crystal	symmetry	system	theory	result
NaSr₃GaSb₂S₂	Cm	neutral sulfur vacancy (V(S)), under sulfur-rich conditions	ML-r2SCAN+rVV10	formation energy 5.08 eV
NaBiTe2	C2/c	-	ML-r2SCAN+rVV10	shear modulus 17.6 GPa